# Neural-network predictions for known or invented materials

- Nd3CuSiS7 [P63, hexagonal]: ML-DFT (r2SCAN) bulk elastic modulus 71 GPa
- WSSe (2L): ML-r2SCAN+rVV10 (remark: this method failed a lab check) ideal work of separation 0.353 J/m2
- Mo(110) on SrHfO3(001) (orthorhombic perovskite structure): ML-r2SCAN+rVV10 with HSE06 band edges Schottky barrier Φn 1.44 eV
- K3ErSi2O7 [P63/mcm], Ca on K's site: ML-hybrid DFT (HSE06) (remark: further charges may be stable; 4f levels left out) (+/0) charge transition level above the VBM 5.36 eV
- Sr2InMoO6 [C2/m, monoclinic]: ML-r2SCAN+U hole effective mass mp* 7.7 m_0
- SrMg2Hg2Se3S2 [Cmc21, orthorhombic]: ML-DFT (r2SCAN) (remark: without LO-TO splitting) ω_max(Γ) 346 cm-1
- K3In4Bi2AuO11 [P1, triclinic]: ML-r2SCANh predicted band gap Eg 2.74 eV
- amorphous Al59Hf36Nb5 oxide: ML-r2SCAN with HSE06's shift (remark: a learned potential made the glass; this method failed a lab check) predicted Tauc gap 4.64 eV